# Predictions of a model fitted to DFT for materials that may not exist

| Crystal | Space group | Case | Method | Remark | Result |
|---|---|---|---|---|---|
| Rh8CuSr7Te8O48 | #5 | - | ML-r2SCAN meta-GGA | - | predicted bandgap 0.11 eV |
| HfSiS/ML MoSSe (S side down) junction | - | - | ML-r2SCAN+rVV10 with HSE06 band edges | this method failed a lab check | n-type Schottky barrier height 0.48 eV |
| HfScAgO2S2 (110) surface | #91 | - | ML-r2SCAN meta-GGA | - | surface energy σ 0.76 J/m2 |
| ZnGa4P4S | R3m | - | ML-r2SCAN meta-GGA | - | high-frequency dielectric constant ε∞ (r2SCAN) 8.5 |
| Ga6In17GdO36 | #1 | - | ML-r2SCAN meta-GGA | - | shear modulus 66 GPa |
| Sr2OBr2 | Ibam | - | ML-r2SCAN meta-GGA | - | electron effective mass m* 0.39 m₀ |
| monoclinic ScNbO4(010)/tetragonal TiAl3(112) | - | - | ML-r2SCAN+rVV10 | this method failed a lab check | work of separation 1.69 J/m2 |
| ZrSnF6 | #2 | - | ML-r2SCAN+U | - | electron effective mass m* 1.87 m₀ |
| Ni3BeSe4 | #160 | - | ML-HSE06 hybrid DFT | - | predicted bandgap 0.06 eV |
| Rh | - | As at infinite dilution | ML-r2SCAN meta-GGA | - | enthalpy of dissolution of the solute from its elemental form -0.21 eV |
| AlMoV6 | #200 | - | ML-r2SCAN meta-GGA | - | predicted bandgap 0.00 eV |
| Si4Ni2Se9 (0001) surface | #162 | - | an ML model of the study of adsorption in HSE06 (starting from r2SCAN+rVV10's structures) | - | hybrid-DFT (HSE06) adsorption energy for *S 1.51 eV |
| Mo5TaZnY9O32 | #3 | - | ML-DFT (PBEsol) | - | incompressibility 133 GPa |
| VMg3S4 | #166 | 300 K | ML-r2SCAN+rVV10 | - | lattice thermal conductivity κ_pure of isotopically pure material 10.5 W m-1 K-1 |
| Ca7Ba6H26 | #2 | - | ML-r2SCAN meta-GGA | - | electron effective mass m* 1.28 m₀ |
| P63mc Ru7B3(11-20) on Pm-3m Ca3BiN(110) | - | - | ML-r2SCAN+rVV10 | this method failed a lab check | work of separation 2.34 J/m2 |